## AgAsSe3 (Pbca)
ML-r2SCAN+rVV10 results
vibrational Helmholtz free energy at 200 K: -14.3 meV/atom